formula, symmetry, theory, estimated band gap with SOC [eV]
Ir4AlSi6, #121, ML-r2SCAN meta-GGA, 0.00
Sc2SiAt2, P-3m1, ML-r2SCAN+rVV10, 0.00